Calculated results with some random noise added

bixbyite Sc2O3, V_Sc vacancy beside Mg substituting for Sc / approximate HSE06 (remark: Mg_Sc–v_Sc(+2) can rearrange into a lower defect; the host may rearrange around Mg_Sc–v_Sc(+2); Mg_Sc–v_Sc(+1) can rearrange into a lower defect; the host may rearrange around Mg_Sc–v_Sc(+1)) / +2/+1 ionization level above the VBM: 0.47 eV
HfZrO4 (Pc), single F atom replacing O with a vacant O site as its nearest neighbour, an ordered alloy / approximate HSE06 / location of ε(+1/0) above the valence band edge: 5.64 eV
ZnO, vacancy-assisted Ga on Zn sites (with V_Zn) [-1], wurtzite / approximate r2SCAN / migration barrier (within the (0 0 1) plane): 1.5 eV
cuprite Cu2O, Ar in interstitial configuration in charge state 0 / approximate HSE06 / migration barrier (in all three dimensions): 0.4 eV
monoclinic ZrO2, Mg at a Zr site / approximate HSE06 (remark: the host may rearrange around Mg_Zr(+1)) / E_C − ε(+1/0): 4.48 eV
crystalline InGaZnO4, with Ga and Zn ordered in rows, Li on Zn's site next to interstitial F / approximate HSE06 (remark: Li_Zn–F_i can rearrange into a lower defect; F_i can rearrange into a lower defect) / Fermi-level-dependent binding energy at the conduction band's bottom: -0.51 eV
alpha-quartz SiO2, Hf_Si substitution next to Sn in place of one Si atom / approximate HSE06 / binding energy when E_F lies at mid-gap: -0.39 eV
wurtzite GaN, B atom occupying a Ga site paired with a Ga_i interstitial / approximate HSE06 / transition level above valence band (+1/0): 2.92 eV